Calculated results with some random noise added

1. h-BN (P63/mmc), Mg on B's site next to interstitial H: approximate HSE binding energy (positive if they attract) (between neutral defects) 5.67 eV
2. alpha-GaN, Be substituting for Ga neighboring As substituting for N (Be_{Ga}–As_{N}): approximate HSE (remark: As_N–Be_Ga can rearrange into a lower defect) transition level below conduction band (+1/0) 2.42 eV